## gupeiite (triiron silicide), (110) slab
an ML model of the study of adsorption in HSE06+D4 (starting from r2SCAN's structures) results
E_ads(H) from HSE06+D4: -0.98 eV

## CaIrSiO6 (space group P-31c)
ML-r²SCAN results
hole mass: 4.1 mₑ

## Cu₂(PO₄)Cl (space group C2/c, monoclinic), interstitial Cl diffusion, ion charge: -1, path: the easiest
ML-r2SCAN on a learned potential's paths results
diffusion energy barrier: 0.16 eV

## CoGa(110) surface (space group Pm3̄m, cubic)
an ML model of the study of adsorption in HSE06+D4 (starting from r2SCAN's structures) results
HSE06-D4 adsorption energy of CO: -2.08 eV

## Lu5HN4 (space group I4/m)
ML-r²SCAN results
estimated E_gap: 0.00 eV

## Ta₂O₅-SiO₂-Al₂O₃ glass (29.7 mol% Ta₂O₅ and 15.2 mol% Al₂O₃, balance SiO₂)
an ML model of a learned potential results
ρ_mass: 4.30 g cm⁻³

## Li₂BaZn₂Ge₂(011̄5) surface (space group R3̄m, rhombohedral)
ML-r2SCAN+rVV10 results
surface energy σ: 0.83 J/m^2

## Rb₂Cu(H₂P₂O₇)₂·2H₂O(001) surface (space group P1̄, triclinic), from the bulk band edges
ML-HSE06 results
valence band maximum below the vacuum level: 7.77 eV